compound	theory	remark	interface separation energy [J/m^2]
orthorhombic PtGe2(101)/cubic ZrMo2(110) junction	ML-r2SCAN+rVV10	this method failed a lab check	4.0
body-centered tetragonal In(001)/orthorhombic BaAg2(011) junction	ML-r2SCAN+rVV10	this method failed a lab check	1.2
I-42d CuAlS2(101) on Fm-3m PtIn2(111)	ML-r2SCAN+rVV10	this method failed a lab check	0.9
cubic LaRh2(110)/trigonal CaZn2P2(0001) junction	ML-r2SCAN+rVV10	this method failed a lab check	2.4
tetragonal Ni3P(110)/tetragonal ZnGa2Se4(001) junction	ML-r2SCAN+rVV10	this method failed a lab check	1.3
body-centered tetragonal In(101)/orthorhombic Sb2S3(100) junction	ML-r2SCAN+rVV10	this method failed a lab check	0.4
Im-3m Li(110) on Pa-3 FeS2(100)	ML-r2SCAN+rVV10	this method failed a lab check	2.0
hexagonal BeO(10-10)/rhombohedral Bi2Te2S(0001) junction	ML-r2SCAN+rVV10	this method failed a lab check	0.3
R-3 MnTiO3(0001) on Pbam Ca2SnO4(010)	ML-r2SCAN+rVV10	this method failed a lab check	1.8
Pm-3m NdZn(110) on P63/mmc Tm(10-10)	ML-r2SCAN+rVV10	this method failed a lab check	2.1
tetragonal SnO(001)/monoclinic HfO2(10-1) junction	ML-r2SCAN+rVV10	this method failed a lab check	0.6
fcc Pt(111)/spinel Ag2MoO4(110) junction	ML-r2SCAN+rVV10	this method failed a lab check	1.5
cubic SrS(100)/hexagonal Nd2O3(0001) junction	ML-r2SCAN+rVV10	this method failed a lab check	0.7
orthorhombic perovskite SrRuO3(010)/tetragonal Ta2Si(101) junction	ML-r2SCAN+rVV10	this method failed a lab check	5.1
Fd-3m PrMg2(110) on P63/m Si3N4(10-10)	ML-r2SCAN+rVV10	this method failed a lab check	3.0
cubic HfO2(110)/hexagonal HfB2(0001) junction, lattice match 2	ML-r2SCAN+rVV10	this method failed a lab check	2.7
cubic Na2S(111)/rutile CoF2(100) junction, lattice match 3	ML-r2SCAN+rVV10	this method failed a lab check	0.4
tetragonal TiH2(101)/tetragonal Ba2CaWO6(110) junction	ML-r2SCAN+rVV10	this method failed a lab check	1.2
trigonal SrMg2Bi2(0001)/hexagonal TaB2(10-11) junction	ML-r2SCAN+rVV10	this method failed a lab check	1.2
P212121 As2O5(100) on Fm-3m ZrO2(111), fit 3	ML-r2SCAN+rVV10	this method failed a lab check	1.2
Fm-3m NaCl(100) on P63/mmc Na3As(0001), fit 3	ML-r2SCAN+rVV10	this method failed a lab check	0.3
Fm-3m Co2FeAl(110) on F-43m AlSb(110)	ML-r2SCAN+rVV10	this method failed a lab check	2.2
Im-3m Na(111) on Fm-3m TaC(100)	ML-r2SCAN+rVV10	this method failed a lab check	0.9
orthorhombic PtGeSe(010)/α-Ta(100) junction	ML-r2SCAN+rVV10	this method failed a lab check	3.2